Estimated by a model fitted to DFT

ML-predicted r2SCAN+rVV10 gives the orthorhombic dinickel silicide (101)/trigonal BaMg2P2 (0001) interface (remark: this method failed a lab check: work of separation) a work of interfacial separation of 1.73 J/m².
ML-predicted r2SCAN+rVV10 predicts that I4/mcm TiSb2(101) on P42/n Zr3Si(100) has a work of interfacial separation of 2.82 J/m².